Machine-learning estimates, not calculations

At the ML-r²SCAN+rVV10 level, R-3m Sb(01-15) on P63/mmc GaS(0001) (remark: this method failed a lab check: work of separation) shows a work of separation of 0.18 J/m². According to ML-r²SCAN+rVV10, Ccce AuSn4(001) on P4/mmm TiAl(001) has a work of separation of 3.27 J/m². According to ML-r²SCAN+rVV10, hexagonal AlB2(10-11) on an orthorhombic GeS(100) substrate (remark: this method failed a lab check: work of separation) has a work of separation of 0.64 J/m². According to ML-r²SCAN+rVV10, orthorhombic InBr(010) on a tetragonal BaTiO3(100) substrate has a work of separation of 0.63 J/m². According to ML-r²SCAN+rVV10, Zr(0001) on LaInO3(100) (orthorhombic perovskite structure) (remark: this method failed a lab check: a work of adhesion's change between two substrates) has a work of separation of 3.48 J/m². According to ML-r²SCAN+rVV10, layered LiNbO2(0001) on a hexagonal perovskite Ba5Nb4O15(0001) substrate has a work of separation of 1.98 J/m². At the ML-r²SCAN+rVV10 level, inverse perovskite Ti3InN(100) on a cubic ScAl3(111) substrate shows a work of separation of 2.71 J/m². At the ML-r²SCAN+rVV10 level, pyrite-type PdSb2(111) on a cubic Pd13Te3(111) substrate shows a work of separation of 3.04 J/m². At the ML-r²SCAN+rVV10 level, monoclinic TaAs2(20-1) on a monoclinic GdNbO4(010) substrate (remark: this method failed a lab check: work of separation) shows a work of separation of 0.57 J/m². According to ML-r²SCAN+rVV10, R-3m PtCoO2(0001) on P63mc InN(0001)A (remark: this method failed a lab check: work of separation) has a work of separation of 3.88 J/m². At the ML-r²SCAN+rVV10 level, chalcopyrite AgAlTe2(110) on a hexagonal BaNiO3(10-10) substrate shows a work of separation of 0.33 J/m². At the ML-r²SCAN+rVV10 level, hexagonal NbAu2(11-20) on a pyroxene-type BiGaO3(001) substrate (remark: this method failed a lab check: work of separation) shows a work of separation of 1.29 J/m².